Values estimated by a neural network for real and hypothetical materials

AgLiZnSiTe₄ (I4̄) by ML-r2SCAN+rVV10 => cv at 298 K 0.258 J g⁻¹ K⁻¹
Cu₃TaTeS₃ (R3m) by ML-r2SCAN => cv at 298 K 0.308 J g⁻¹ K⁻¹
CuCaSeCl (Pbam) by ML-r2SCAN => cv at 298 K 0.441 J g⁻¹ K⁻¹
ZnFeHf(PO₄)₃ (R3c) by ML-r2SCAN+U => cv at 298 K 0.509 J g⁻¹ K⁻¹
Mg2Zn3Ir10Se30 (P1) by ML-r2SCAN => cv at 298 K 0.235 J g⁻¹ K⁻¹
Zn₃Sn (P6₃/mmc) by ML-r2SCAN => cv at 298 K 0.309 J g⁻¹ K⁻¹
ScSn₆Al₆ (Immm) by ML-r2SCAN => cv at 298 K 0.331 J g⁻¹ K⁻¹
Rb₂SnU₃O₁₁ (P2/c) by ML-r2SCAN+U => cv at 298 K 0.302 J g⁻¹ K⁻¹
Ra₂MgZr₂WO₁₀ (R3̄m) by ML-r2SCAN => cv at 298 K 0.318 J g⁻¹ K⁻¹
Sr₃CsRhO₆ (R3̄c) by ML-r2SCAN => cv at 298 K 0.394 J g⁻¹ K⁻¹
LaS2 (P21/c) by ML-r2SCAN => cv at 298 K 0.347 J g⁻¹ K⁻¹
Sn2SeTe (Pmn21) by ML-r2SCAN+rVV10 => cv at 298 K 0.221 J g⁻¹ K⁻¹
Ni₃P₂S₈ (P3̄m1) by ML-r2SCAN+rVV10 => cv at 298 K 0.549 J g⁻¹ K⁻¹
AgGe₆₄ (P4̄3m) by ML-r2SCAN => cv at 298 K 0.315 J g⁻¹ K⁻¹
K₅Pr₄Si₄O₁₆F (I4̄) by ML-r2SCAN => cv at 298 K 0.495 J g⁻¹ K⁻¹
Hf₃GaN (P4/nmm) by ML-r2SCAN => cv at 298 K 0.181 J g⁻¹ K⁻¹